Estimates, from a fitted model

Yes — the room-temperature ML-estimated Debye θ of YbNiPb2 is 223 K.
Assume the ML-estimated Debye temperature of Y2ZrS5 is 343 K.
Similarly, the ML-estimated Debye temperature of LaGeRh is 229 K.
Sc2Zn17; ML-estimated Debye temperature; 377 K
Na4Cu6O5 has a room-temperature ML-estimated Debye temperature of 290 K.
Assume the ML-estimated Debye temperature Θ_D of LiCoAs is 433 K.
YbIr2N2 has an ML-estimated characteristic Debye temperature of 275 K.
In LaFe2, ML-estimated Debye temperature is 220 K.